Q: What does ML-r2SCAN meta-GGA give for a neutral Hf vacancy in Hf12O23 (P1) (Hf-rich)?
A: The E_form is 3.02 eV.

Task: estimate the ML-r²SCAN+rVV10 result for melt-quenched amorphous silicon yttrium oxynitride (Y/(Si+Y) = 0.49, N/(N+O) = 0.1) (remark: a learned potential made the glass).
Answer: volumetric mass density 3.96 g/cm3

Task: estimate the ML-r²SCAN+U result for Cr4WF12 (I4/mmm).
Answer: estimated band-gap energy 0.67 eV

Q: What does ML-r2SCAN meta-GGA give for orthorhombic Ag2CdGeSe4 (110) (from the bulk band edges)?
A: The valence band maximum below the vacuum level is 5.34 eV.

Task: estimate the ML-r²SCAN with HSE06 band edges result for a Se antisite on the Ge site in GeRuSe (Pmn2_1) (remark: further charges may be stable).
Answer: (−/0) charge transition level above the VBM 0.95 eV

Task: estimate the ML-r2SCAN meta-GGA result for BaMgZn7Te5S4 (P3m1) (temperature: 300 K).
Answer: κ_L (isotopically pure) 3.6 W/m·K

Task: estimate the ML-r2SCAN meta-GGA result for ScGaNb (P4/nmm).
Answer: formation enthalpy -0.43 eV atom⁻¹

Q: What does ML-r2SCAN meta-GGA give for Dy4Tl5 (P6_3/mcm)?
A: The ρ(300 K) is 77 μΩ cm.

Q: What does ML-r2SCAN meta-GGA give for AcZnH5 (R-3c)?
A: The average electron effective mass is 0.55 mₑ.

Q: What does ML-r2SCAN meta-GGA give for Sr3LaTiGaSiO10 (P-1)?
A: The high-frequency dielectric constant ε_∞ (r2SCAN) is 4.06.

Task: estimate the ML-r2SCAN meta-GGA result for ordered Ga0.75Al2.25S4 (Immm).
Answer: estimated band-gap energy 1.52 eV

Task: estimate the ML-r²SCAN+U result for SrLaMnSbO6 (Pc).
Answer: hole effective mass m_p* 3.9 mₑ

Task: estimate the ML-RPBE result for the (11-20) surface of Cu2Ta5Mo2N6 (R3m).
Answer: DFT-RPBE CO adsorption energy -1.95 eV

Q: What does ML-r²SCAN+U+rVV10 give for C4H6NiO6 (P2_1/c)?
A: The formation enthalpy is -0.86 eV atom⁻¹.

Q: What does ML-r²SCAN+rVV10 give for BaIn2Bi2Pt5 (Pmc21)?
A: The shear modulus μ is 29.1 GPa.

Q: What does ML-r²SCAN+rVV10 with HSE06 band edges give for PbFCl-type CaHBr(001) on a tetragonal BaSrTi2O6(100) [perovskite (110)] substrate?
A: The ΔE_v (CaHBr relative to BaSrTi2O6) is 0.06 eV.